Estimates, from a fitted model

For each compound: ML-estimated specific electrical resistance [μΩ cm]; ML-estimated volume per atom [Å³ per atom]
Rh6 Sc1 Si4 = 58 13.86
CrGa2MoC = 66 13.30
Ge1 Lu1 Pt2 = 78 17.49
Cmmm Er2NiB2 = 66 14.92
ordered Zr₀.₆Ti₀.₄Si₂ = 26 15.58
Ru1 Sb3 V1 = 190 20.3
C1 Co2 N2 Tm1 = 90 10.61
Fe3 S2 = 210 13.71